Predictions of a model fitted to DFT for known or invented materials:

orthorhombic calcium scandium sulfide (CaSc2S4) [Pnma], point defect Na_Ca by ML-DD-RSH-CAM (remark: further charges may be stable) → (−1/0) CTL above the VBM 0.1 eV